Estimated by a model fitted to DFT

[ML-estimated HSE06] monoclinic ZrO2 in P21/c, Cl(O)–Cu(i) pair (remark: shallow levels aren't counted): trap level Et − Ev (3+/2+) = 2.06 eV
[ML-HSE06] monoclinic HfO2 in P21/c, Be on Hf's site next to interstitial O: pairing energy for Be(Hf) (q = 0) + O(i) (q = +1) ⇌ (Be(Hf)-O(i)) (q = +1) (positive if bound) = 2.04 eV